Estimated by a model fitted to DFT

| Formula | Space group | Case | Method | Remark | Result |
|---|---|---|---|---|---|
| germanium | - | C replacing a Ge atom paired with Sb at a Ge site | ML-HSE06 | shallow levels aren't counted | 0/-1 thermodynamic level below the CBM 0.08 eV |
| bixbyite In2O3 | - | F interstitial beside Ca in place of one In atom | ML-HSE06 | shallow levels aren't counted | 0/-1 thermodynamic level below the CBM 1.7 eV |
| InGaZnO4 | P2/m | La replacing an In atom next to a Re atom occupying an In site, an ordered alloy | estimated HSE06 | shallow levels aren't counted | +1/0 thermodynamic level below the CBM 0.07 eV |
| 2H-WS2 | P63/mmc | Si_S-S_i complex | ML-predicted HSE06 | shallow levels aren't counted | charge transition level (-1/-2) below the conduction band minimum 0.07 eV |
| α-Al2O3 | - | nearest-neighbour configuration of an extra Mn atom between lattice sites and a single Ga atom replacing Al | surrogate HSE06 | shallow levels aren't counted | ε(+2/+1) measured down from the conduction band edge 4.68 eV |
| monoclinic ZrO2 | - | Mo on Zr's site next to interstitial Na | surrogate HSE06 | shallow levels aren't counted | depth of the +3/+2 level below the CBM 2.63 eV |
| rutile TiO2 | - | single Zr atom replacing Ti with the P_Ti substitutional defect as its nearest neighbour | surrogate HSE06 | shallow levels aren't counted | transition level below conduction band (+1/-1) 0.36 eV |
| monoclinic HfO2 | - | manganese in place of one hafnium atom paired with sulfur on the oxygen site | ML-estimated HSE06 | shallow levels aren't counted | energy of the +3/+2 transition below the conduction band bottom 4.24 eV |
| diamond cubic Si | - | Ag_Si-Fe_i pair | ML-HSE06 | shallow levels aren't counted | transition level below conduction band (+1/0) 0.61 eV |
| α-quartz GeO2 | P3121 | Lu replacing a Ge atom paired with a Mo atom occupying a Ge site | ML-predicted HSE06 | shallow levels aren't counted | ε(+2/+1) measured down from the conduction band edge 4.86 eV |
| rutile SnO2 | - | Mg-on-Sn substitution and one Mg atom in place of a host Sn atom on neighbouring sites | ML-predicted HSE06 | shallow levels aren't counted | transition level below conduction band (+1/0) 2.75 eV |
| hexagonal La2O3 | - | Ge_La-Mn_i complex | ML-predicted HSE06 | shallow levels aren't counted | transition level below conduction band (-3/-4) 0.42 eV |